Estimates, from a fitted model

# ML-estimated forbidden gap [electron-volts]; ML-estimated thermal conductivity κ [W/(m K)]; ML-estimated Young's modulus [GPa]
RbTa3Se2O12: 3.9 2.03 100
BaCdSi2O6: 4.8 2.26 110
NbNiSbO6: 2.7 5.3 230
Cs2AgNdCl6 (cesium silver neodymium chloride): 4.7 0.440 27
Li2Cd3(B4O7)4: 5.6 4.53 130
Hg0.96Li0.04Te (mercury lithium telluride): 0.22 1.24 35
NaInSnS3.76Te0.24: 2.4 1.14 27
Ca6ZrS7.94O0.06: 3.0 2.51 90
CsNa3O2: 3.0 1.80 45
RbNbMoO6 (rubidium niobium molybdenum oxide): 3.2 1.54 80
GdFe0.42Ir0.58O3 (gadolinium iron iridium oxide): 1.3 3.77 170
Rb0.892Ga3.8521Fe1.6509S7.605: 2.1 1.73 55
GdB0.94Tl0.06Sb2O8: 3.3 4.15 130
HoBi2Te4F: 0.37 0.72 50
ZnS0.6Te0.4: 2.6 4.83 77
KMgAsH12O10: 5.7 1.21 37
Cu3Sc3Cd2S8: 1.8 1.78 80
WO2.8F0.2: 3.2 3.88 160
Ba2Cu2HfS5 (barium copper hafnium sulfide): 1.6 0.86 80
Zn2AgInSe4 (zinc silver indium selenide): 1.4 1.80 56
KEuSiSe4: 1.4 1.03 30
In2TeOI2: 1.9 0.87 25
Ba4In0.15Bi0.85AgSe6: 1.5 0.498 55
InBi2O4Cl: 2.4 2.06 90
Cd3(B25C4)2: 2.2 27.7 380
Li2CdGe2SiTe6: 1.0 0.76 37
Rb2FeMoSe4 (rubidium iron molybdenum selenide): 1.1 1.29 27
Ta-Sn-Rh compound TaSnRh: 1.4 8.6 190
Sn0.19Ge0.81Se: 1.0 0.78 41
Bi2Te0.9S2.1: 0.36 0.84 50
Gd0.95Lu0.05HSO5: 6.6 2.19 90
Zn2PdS4 (zinc palladium sulfide): 1.5 3.45 65